W(110) deposited on Ti5Si3(10−10) / ML-r2SCAN+rVV10 (remark: this method failed a lab check) / W_sep 4.90 J m⁻²
AsS3Sc (space group No. 62), substitutional Mg on the Sc site / ML-HSE06 (remark: further charges may be stable) / acceptor ionization energy (0/−) 0.27 eV
Co2CuIn7 (space group I4/mmm), (001) surface / ML-RPBE / RPBE adsorption energy of N 1.00 eV
Ga-Te-Ge glass (40 at.% Te and 18 at.% Ge, balance Ga) / ML-r2SCAN+D3 (remark: a learned potential made the glass) / formation energy -0.22 eV per atom
NiO2Rb (space group No. 152), (10-12) facet / ML-r2SCAN / E_surf 0.56 J m⁻²
PbSb4Te7 (space group No. 164) / ML-r2SCAN+rVV10 / predicted band gap 0.36 eV
amorphous Hf85Si8Ge7 oxide / ML-r2SCAN+rVV10 (remark: a learned potential made the glass) / formation energy -3.53 eV per atom
Na2S5Si2 (space group No. 63) / ML-r2SCAN+rVV10 / G-modulus 8.4 GPa